- Sr2ZrGeO6 (space group P1), interstitial Ge: ML-DD-RSH-CAM (remark: further charges may be stable) (+1/0) thermodynamic transition level above the valence band edge 4.70 eV
- HfZr2Pd (space group Cmcm): ML-DFT-PBEsol elastic shear modulus 35.4 GPa